formula, theory, remark, density (d) [g/cm^3]
non-crystalline (Al2O3)0.418(SrO)0.426(HfO2)0.156, ML-r2SCAN+rVV10, a learned potential made the glass, 4.3